Surrogate-model predictions

wurtzite gallium(III) nitride (P6_3mc, #186), O-Li pair (O_i–Li_Ga)
functional: surrogate HSE
binding energy (positive if bound) for (Li_Ga-O_i)′ formed from Li_Ga′ + O_i×: 1.49 eV

polar orthorhombic hafnium dioxide (Pca2_1, #29), Si-Li pair (Si_Hf–Li_Hf)
functional: ML-predicted HSE
binding energy (positive if bound) for EF = Ev + Eg/2: 0.85 eV